At the ML-r2SCAN+rVV10 with HSE06 band edges level, a film of Au(111) (Fm-3m) on LaBO<sub>3</sub>(011) (Pnma) (remark: this method failed a lab check) shows a Schottky barrier Φ<sub>n</sub> of 4.85 eV.
At the ML-r2SCAN+U level, Y<sub>9</sub>Hf<sub>3</sub>Ni<sub>16</sub>H<sub>11</sub>O<sub>41</sub> in R3, rhombohedral shows an elastic shear modulus of 61 GPa.
According to ML-r2SCAN, Ca<sub>4</sub>PdO<sub>6</sub> in P-3, trigonal (300 K) has a lattice thermal conductivity κ<sub>pure</sub> of isotopically pure material of 4.5 W m-1 K-1.
According to ML-r2SCAN with HSE06 band edges, vanadium on the Li site in LiAlGe in F-43m, cubic (in the growth environment that most promotes this defect) (remark: further charges may be stable) has a formation energy (E<sub>F</sub> = E<sub>g</sub>/2) of 1.27 eV.
At the ML model of a learned potential level, non-crystalline magnesium aluminum scandium oxide (Mg<sub>0.49</sub>Al<sub>0.42</sub>Sc<sub>0.09</sub>O<sub>1.255</sub>) shows a density of 3.01 g cm⁻³.
According to ML-HSE06, Dy on the Cd site (Dy<sub>Cd</sub>) in CdAlSbS in R3m, rhombohedral (remark: further charges may be stable; 4f levels left out) has an ε(+/0) − E<sub>v</sub> of 1.03 eV.
According to ML-DD-RSH-CAM, Se on the P site (Se<sub>P</sub>) in ordered InAs<sub>0.5</sub>P<sub>0.5</sub> in I-42d, tetragonal (remark: further charges may be stable) has an ε(+/0) − E<sub>v</sub> of 0.98 eV.
At the ML-HSE06 + spin-orbit coupling level, Al0.5Ga0.5N/Al0.6875In0.3125As on Al0.1875Ga0.8125N(0001) (remark: this method failed a lab check) shows a hole barrier from Al<sub>0.5</sub>Ga<sub>0.5</sub>N into Al<sub>0.6875</sub>In<sub>0.3125</sub>As of -1.14 eV.
According to ML-r2SCAN, Al<sub>10</sub>As<sub>4</sub>P<sub>2</sub>RhS<sub>8</sub> in Cm, monoclinic has an ε(0) of 9.4.
At the ML-HSE06 + spin-orbit coupling level, the Zn<sub>x</sub>Cd<sub>1−x</sub>Te (x = 0.1875)–In<sub>0.5625</sub>Al<sub>0.4375</sub>As<sub>0.5625</sub>Sb<sub>0.4375</sub> heterointerface, strained to InAs (001) (remark: this method failed a lab check) shows a hole barrier from Zn<sub>0.1875</sub>Cd<sub>0.8125</sub>Te into In<sub>0.5625</sub>Al<sub>0.4375</sub>As<sub>0.5625</sub>Sb<sub>0.4375</sub> of -0.07 eV.
At the ML-r2SCAN+rVV10 with HSE06 band edges level, CoAl(110)/HfGeO<sub>4</sub>(112) shows a Schottky barrier Φ<sub>n</sub> of 2.51 eV.
According to ML-r2SCAN+rVV10, monolayer ZrSe3 on Mg(10-10) has a work per unit area to rigidly separate the interface of 1.61 J/m².
At the ML-r2SCAN level, Sc<sub>16</sub>TiGe<sub>7</sub>O<sub>32</sub>F<sub>16</sub> in P-1, triclinic shows an isotope-pure κ<sub>ph</sub> at T = 300 K, averaged over directions (BTE, r2SCAN) of 5.9 W m-1 K-1.
At the ML-r2SCAN+rVV10 with HSE06 band edges level, a film of ZrRh<sub>3</sub>(110) (Pm-3m) on InP(110) (F-43m) (remark: this method failed a lab check) shows a Schottky barrier Φ<sub>n</sub> of 0.50 eV.
According to ML-r2SCAN, NaIn3F6 in Fm-3m has an average electron effective mass of 0.68 m₀.
According to ML-r2SCAN, a Lu<sub>3</sub>Ga electrode on HfSiO<sub>4</sub>, interfacial oxygen 4.5 nm⁻² (remark: a learned potential made the glass) has an unrelaxed W<sub>ad</sub> of 3.07 J/m².